Values estimated by a neural network for known or invented materials.

[ML-r2SCAN+rVV10] Cu(110) grown on AgCu2PS4(010) (remark: this method failed a lab check): work of separation = 1.45 J/m²
[ML-r2SCAN+rVV10] NbRuSb(110) grown on BaAgSb(10-10) (remark: this method failed a lab check): work of separation = 1.36 J/m²
[ML-r2SCAN+rVV10] Fd-3m MgAl2O4(100) on Fm-3m ZrN(100), fit 2 (remark: this method failed a lab check): work of separation = 2.37 J/m²
[ML-r2SCAN+rVV10] TiN(100) grown on hexagonal Sn(10-10) (remark: this method failed a lab check): work of separation = 0.92 J/m²
[ML-r2SCAN+rVV10] P-3m1 Co2AlSi2(0001) on Fm-3m MgO(100) (remark: this method failed a lab check): work of separation = 0.81 J/m²
[ML-r2SCAN+rVV10] Mo2N(100) grown on NdMg2(111) (remark: this method failed a lab check): work of separation = 2.62 J/m²
[ML-r2SCAN+rVV10] hexagonal NbN(10-10) grown on MnSe(100) (remark: this method failed a lab check): work of separation = 0.96 J/m²
[ML-r2SCAN+rVV10] LiZnP(110) grown on Ni2B(101) (remark: this method failed a lab check): work of separation = 2.46 J/m²
[ML-r2SCAN+rVV10] cubic CdS(100) grown on TiAl3(001) (remark: this method failed a lab check): work of separation = 2.54 J/m²
[ML-r2SCAN+rVV10] Im-3m Cs(110) on Pnma LaScO3(001) (remark: this method failed a lab check): work of separation = 0.39 J/m²
[ML-r2SCAN+rVV10] ZnAl2O4(100) grown on MgS(100), coincidence cell 2 (remark: this method failed a lab check): work of separation = 1.59 J/m²
[ML-r2SCAN+rVV10] Ra(100) grown on Ga(111) (remark: this method failed a lab check): work of separation = 1.37 J/m²
[ML-r2SCAN+rVV10] SrTe(100) grown on CaMoO4(112) (remark: this method failed a lab check): work of separation = 0.58 J/m²
[ML-r2SCAN+rVV10] ScAlN2(010) [wurtzite (10-10)] grown on δ-NbN(100) (remark: this method failed a lab check): work of separation = 1.90 J/m²
[ML-r2SCAN+rVV10] Ge2As2Te5(0001) grown on RhF3(0001) (remark: this method failed a lab check): work of separation = 1.39 J/m²
[ML-r2SCAN+rVV10] Bi2GeTe4(0001) grown on GdTaO4(11-1) (remark: this method failed a lab check): work of separation = 0.35 J/m²
[ML-r2SCAN+rVV10] Fm-3m Al(100) on Fm-3m SrSe(100) (remark: this method failed a lab check): work of separation = 0.56 J/m²
[ML-r2SCAN+rVV10] HfSiS(001) grown on HfN(100) (remark: this method failed a lab check): work of separation = 1.40 J/m²
[ML-r2SCAN+rVV10] Pm-3m LaAlO3(100) on R-3c Ba3W2O9(11-20) (remark: this method failed a lab check): work of separation = 1.30 J/m²
[ML-r2SCAN+rVV10] ZrRu(110) grown on MgO(100) (remark: this method failed a lab check): work of separation = 1.02 J/m²
[ML-r2SCAN+rVV10] NbAs(001) grown on As2Te3(001) (remark: this method failed a lab check): work of separation = 2.94 J/m²
[ML-r2SCAN+rVV10] Zr(0001) grown on cubic GeTe(100) (remark: this method failed a lab check): work of separation = 2.68 J/m²
[ML-r2SCAN+rVV10] VTc(100) grown on MgGeO3(11-1), coincidence cell 3 (remark: this method failed a lab check): work of separation = 2.27 J/m²
[ML-r2SCAN+rVV10] Pm-3m LaAlO3(110) on Fm-3m Rb2S(110) (remark: this method failed a lab check): work of separation = 0.78 J/m²